Estimates for ideal, clean interfaces

Fm-3m ScSb(100) on Fm-3m Al(100) was studied in estimated r2SCAN+rVV10, where its work of separation equals 1.19 J/m².
antifluorite Rh2P(110) grown on cubic CdTe(100) was studied in estimated r2SCAN+rVV10 (remark: this method failed a lab check: work of separation), where its work of separation equals 1.09 J/m².
Within estimated r2SCAN+rVV10, the interface between Cu(001) and TaN-terminated Ta2N(11−21) (ε-Fe2N type) (remark: this method has passed no lab check, and failed one on pairs that react) is found to have a work of separation of 3.36 J/m².
rhombohedral Y2C(0001) grown on cubic CsH(100) was studied in estimated r2SCAN+rVV10 (remark: this method failed a lab check: work of separation), where its work of separation equals 0.99 J/m².
cubic CuCl(110) grown on tetragonal Ga2AsP(112) [zincblende (110)] was studied in estimated r2SCAN+rVV10, where its work of separation equals 1.06 J/m².
Within estimated r2SCAN+rVV10, cubic TiC(100) grown on hexagonal Zr(10-11) is found to have a work of separation of 3.75 J/m².
Within estimated r2SCAN+rVV10, P63/mmc LaSeF(10-12) on P-3m1 Ge2As2Te5(0001) is found to have a work of separation of 0.43 J/m².
the interface between Sr(111) and CoSi(110) (FeSi type) was studied in estimated r2SCAN+rVV10 (remark: this method has passed no lab check, and failed one on pairs that react), where its work of separation equals 2.07 J/m².
Pm-3m BaSnO3(100) on R-3m GaGeTe(0001) was studied in estimated r2SCAN+rVV10, where its work of separation equals 0.41 J/m².
Within estimated r2SCAN+rVV10, orthorhombic ScGe(010) grown on rhombohedral Bi2Te2Se(0001) (remark: this method failed a lab check: work of separation) is found to have a work of separation of 0.95 J/m².
cubic NiAl(110) grown on tetragonal Ti4O5(100) was studied in estimated r2SCAN+rVV10, where its work of separation equals 2.37 J/m².
CsCl-type NdHg(111) grown on cubic HfO2(111) was studied in estimated r2SCAN+rVV10 (remark: this method failed a lab check: work of separation), where its work of separation equals 1.08 J/m².
tetragonal SnO2(100) grown on rock-salt TbN(100) was studied in estimated r2SCAN+rVV10, where its work of separation equals 1.53 J/m².
Within estimated r2SCAN+rVV10, Fd-3m NdPt2(111) on P4/mmm CuAu(101) is found to have a work of separation of 2.8 J/m².
Within estimated r2SCAN+rVV10, cubic ScB12(110) grown on Chevrel-phase Mo3Te4(01-12) is found to have a work of separation of 1.38 J/m².
Within estimated r2SCAN+rVV10, tetragonal CoPt(100) grown on monoclinic Pt5Se4(001) is found to have a work of separation of 2.41 J/m².